Surrogate-model predictions for materials that may not exist.

When Cl7Rb3Sn in Cm, monoclinic is calculated with ML-HSE, the high-frequency dielectric constant is 2.6.

We ran ML-GGA-PBEsol on Au3Cu8TeTi12Zn15 in P4/mmm, tetragonal and found that its bulk modulus B0 is 133 GPa.

When a (100)-oriented surface of Bi3O20Po4S2Y in C2/c, monoclinic (from the bulk band edges) is calculated with ML-HSE, the VBM depth below vacuum is 6.9 eV.

When V vacancy in GaVSe4 in Cmcm (in the growth that favours it most) is calculated with ML-r²SCAN with HSE06 band edges (remark: further charges may be stable), the ΔHf (EF = E_VBM + Eg/2) is 1.6 eV.